Estimated by a model fitted to DFT

crystal; functional; remark; work of separation [J/m²]
film of tetragonal Zr3Te(110) on cubic RbGeI3(100); ML-r2SCAN+rVV10; this method failed a lab check: work of separation; 1.84
film of hexagonal AuSn(10-11) on orthorhombic TiB(210); ML-r2SCAN+rVV10; -; 2.63
Pm-3m ErMg(110) on Cmcm NaAlF4(010); ML-r2SCAN+rVV10; this method failed a lab check: work of separation; 0.93
film of cubic YZn(111) on hexagonal Zr(0001); ML-r2SCAN+rVV10; -; 2.86